Estimated by a model fitted to DFT

| Compound | Theory | Remark | Result |
|---|---|---|---|
| V3S (100)/AlSb (110) | estimated r²SCAN+rVV10 | this method failed a lab check: work of separation | work of interfacial separation 1.8 J/m^2 |
| ErMg (111)/Hf2Ge (112) | estimated r²SCAN+rVV10 | - | work of interfacial separation 3.21 J/m^2 |
| rhombohedral Ga2O3 (10-11)/SrCaSn (100) | estimated r²SCAN+rVV10 | - | work of interfacial separation 2.25 J/m^2 |
| Ir2Si (010)/Sc3InN (100) | estimated r²SCAN+rVV10 | - | work of interfacial separation 3.95 J/m^2 |
| Ru (0001) on TiO2 (001) (brookite type) | estimated r²SCAN+rVV10 | this method failed a lab check: a work of adhesion's change between two substrates | work of separation (WoS) 1.53 J/m^2 |
| Hf3Al3C5 (0001)/YScO3 (001) | estimated r²SCAN+rVV10 | this method failed a lab check: work of separation | work of interfacial separation 2.73 J/m^2 |
| Pnma LaAsTe(001) on P63/m Si3N4(10-10) | estimated r²SCAN+rVV10 | - | work of interfacial separation 2.11 J/m^2 |
| Sr (111) on fluorite-type CeO2 (110) | estimated r²SCAN+rVV10 | this method failed a lab check: a work of adhesion's change between two substrates | work of separation (WoS) 2.18 J/m^2 |
| Ti3SiC2 (0001)/ZrW2 (111) | estimated r²SCAN+rVV10 | - | work of interfacial separation 5.5 J/m^2 |
| P-4m2 AlGaAs2(100) [zincblende (110)] on Pnma CaH2(011) | estimated r²SCAN+rVV10 | - | work of interfacial separation 1.45 J/m^2 |
| Ce (111) on calcite-type MgCO3 (10−14) | estimated r²SCAN+rVV10 | this method failed a lab check: a work of adhesion's change between two substrates | work of separation (WoS) 0.82 J/m^2 |
| InAs (100)/BaBiO3 (111) | estimated r²SCAN+rVV10 | - | work of interfacial separation 1.34 J/m^2 |
| Sn (100) on Ta-ended TaN (10−12) (tungsten carbide type) | estimated r²SCAN+rVV10 | this method has passed no lab check, and failed one on pairs that react | work of separation (WoS) 2.99 J/m^2 |
| PdGa (110)/Nb2GaC (10-10) | estimated r²SCAN+rVV10 | - | work of interfacial separation 2.27 J/m^2 |
| Er2O2Se (0001)/RbPrSe2 (10-11) | estimated r²SCAN+rVV10 | - | work of interfacial separation 0.54 J/m^2 |
| MoGe2 (101)/SrZn2P2 (0001) | estimated r²SCAN+rVV10 | this method failed a lab check: work of separation | work of interfacial separation 1.5 J/m^2 |
| ZrTe2 (0001)/YGe (111) | estimated r²SCAN+rVV10 | - | work of interfacial separation 0.79 J/m^2 |
| FeB (210)/NaYS2 (10-14) | estimated r²SCAN+rVV10 | this method failed a lab check: work of separation | work of interfacial separation 1.16 J/m^2 |
| MnSb (10-10)/Nb5Si3 (110) | estimated r²SCAN+rVV10 | - | work of interfacial separation 2.56 J/m^2 |
| F-43m BeTe(111)A on I-42m Ag2BaGeS4(100) | estimated r²SCAN+rVV10 | - | work of interfacial separation 1.08 J/m^2 |
| Sr (001) on Sc-ended aluminium diboride-type ScB2 (0001) | estimated r²SCAN+rVV10 | this method has passed no lab check, and failed one on pairs that react | work of separation (WoS) 1.28 J/m^2 |
| CaAg (010)/SrMg2Sb2 (0001) | estimated r²SCAN+rVV10 | this method failed a lab check: work of separation | work of interfacial separation 1.03 J/m^2 |
| LaRh2 (100)/ZnAs2 (100) | estimated r²SCAN+rVV10 | this method failed a lab check: work of separation | work of interfacial separation 2.12 J/m^2 |
| SnSe (100) [Pnma]/InAs (110) | estimated r²SCAN+rVV10 | - | work of interfacial separation 0.33 J/m^2 |
| YPt2 (110)/LaMg3 (100) | estimated r²SCAN+rVV10 | - | work of interfacial separation 3.1 J/m^2 |
| Zr (0001) on spinel-type ZnGa2O4 (001) | estimated r²SCAN+rVV10 | this method failed a lab check: a work of adhesion's change between two substrates | work of separation (WoS) 2.89 J/m^2 |
| LaSn3 (100)/monoclinic Ga2O3 (100) | estimated r²SCAN+rVV10 | this method failed a lab check: work of separation | work of interfacial separation 0.94 J/m^2 |
| In (101)/Ta3Al2C (100) | estimated r²SCAN+rVV10 | - | work of interfacial separation 2.52 J/m^2 |
| BiTi8O7 (010)/VFeSb (110) | estimated r²SCAN+rVV10 | this method failed a lab check: work of separation | work of interfacial separation 2.31 J/m^2 |
| P4/mmm TiAlN2(001) [rock salt (100)] on P63/mmc Mo2GaC(10-12) | estimated r²SCAN+rVV10 | - | work of interfacial separation 3.09 J/m^2 |
| TaRu (110)/BiOCl (001) | estimated r²SCAN+rVV10 | this method failed a lab check: work of separation | work of interfacial separation 0.84 J/m^2 |
| Fd-3m Pd13Te3(100) on Fm-3m CaSe(100) | estimated r²SCAN+rVV10 | this method failed a lab check: work of separation | work of interfacial separation 1.31 J/m^2 |